Properties predicted by machine learning for real and hypothetical materials.

TiAl(101) on CaTiO3(001) (orthorhombic perovskite structure) | ML-r2SCAN+rVV10 with HSE06 band edges | Schottky barrier height for electrons 0.0 eV
non-crystalline Si-Sc-O-N (cation ratio Si:Sc = 69:31, N/(N+O) = 0.37) | ML-r2SCAN (remark: a learned potential made the glass) | ΔE_form -2.4 eV/atom
tetragonal Cl₂F₂Fr₂Mn in I4/mmm | ML-r2SCAN+U | conduction-band effective mass 0.4 m_0
tetragonal As₂KSbZn₄ in P4/mmm | ML-r2SCAN | estimated electronic band gap 0.0 eV